Machine-learning estimates, not calculations

| Compound | Case | Method | Charge-conserving binding energy for Ba_Zr(-2) + Ta_Zr(0) → Ba_Zr–Ta_Zr(-2) [eV] |
|---|---|---|---|
| monoclinic ZrO2 | Ba on Zr's site next to Ta on Zr's site | ML-HSE06 | 0.17 |